ML estimates for materials that may not exist (not calculations).

According to ML-r2SCAN+rVV10, the SiTeSe(100) surface (P2_1/c) (from the bulk band edges) has an ionisation energy of 5.62 eV. At the ML-r2SCAN with HSE06's shift level, amorphous Bi43Ta42Ti15 oxide (remark: a learned potential made the glass; this method failed a lab check) shows a predicted band gap energy by the Tauc method of 3.95 eV. At the ML-HSE06 level, HgGe2I4 (R-3m) shows a predicted VBM–CBM gap of 2.21 eV. According to ML-r2SCAN, TeMgPt2 (Fm-3m) has a bulk modulus of 115 GPa. According to ML-r2SCAN, Mg3PdIn3 (P6_3/mmc) has a predicted VBM–CBM gap of 0.00 eV. At the ML-r2SCAN level, the Re3Si2BiAs2W(01-11) surface (P3) shows a γ_surf of 1.52 J m-2. According to ML-r2SCAN with HSE06 band edges, MoIr in contact with 3C-SiC(110) (remark: this method failed a lab check) has an n-SBH of 0.69 eV. According to an ML model of a dielectric-dependent hybrid + spin-orbit coupling, the LaGaO3/Ba0.5Sr0.5Zr0.25Hf0.75O3 interface, pseudomorphic on SrTiO3(001) (remark: this method failed a lab check) has a barrier height for holes going from LaGaO3 to Ba0.5Sr0.5Zr0.25Hf0.75O3 of 0.34 eV.